Estimated by a model fitted to DFT

| Crystal | Space group | System | Theory | Remark | Result |
|---|---|---|---|---|---|
| HfZrO4 | Pc | interstitial O atom directly beside one Be atom in place of a host Hf atom, an ordered alloy | ML-HSE06 | shallow levels aren't counted | energy of the -2/-4 transition below the conduction band bottom 2.86 eV |
| 4H-SiC | - | Bi at a site normally held by Si immediately neighbouring Si substituting for C | surrogate HSE06 | shallow levels aren't counted | ε(+2/+1) measured down from the conduction band edge 3.06 eV |